Properties predicted by machine learning (not first-principles results).

At the ML-r2SCAN with HSE06 band edges level, Al(Si) in ScSrKSi2O7 (P2_1/c, no. 14) (remark: further charges may be stable) shows a trap level Et − Ev (+1/0) of 0.4 eV.
According to ML-DD-RSH-CAM, H(i) in Sn3TiO8 (Immm, no. 71) (remark: further charges may be stable) has a trap level Et − Ev (+1/0) of 3.7 eV.
At the ML-r2SCAN with HSE06 band edges level, F vacancy in Li3AlF6 (Pna21) (remark: further charges may be stable) shows a trap level Et − Ev (+1/0) of 7.6 eV.
At the ML-HSE level, Al(Zn) in Zn10Ca5Se9S6 (Cc, no. 9) (remark: further charges may be stable) shows a trap level Et − Ev (+1/0) of 2.9 eV.
At the ML-HSE level, I(Se) in MgSe (Fm-3m, no. 225) (remark: further charges may be stable) shows a trap level Et − Ev (+1/0) of 2.7 eV.
At the ML-HSE level, F(S) in Sc2ZnS4 (Fd-3m, no. 227) (remark: further charges may be stable) shows a trap level Et − Ev (+1/0) of 1.6 eV.
According to ML-HSE, Os(Ca) in Ca2BaSi3O9 (P-1, no. 2) (remark: further charges may be stable) has a trap level Et − Ev (+1/0) of 3.0 eV.
At the ML-r2SCAN with HSE06 band edges level, Pt on Mg's site in Sr2MgS3 (P-3m1) (remark: further charges may be stable) shows a trap level Et − Ev (+1/0) of 0.8 eV.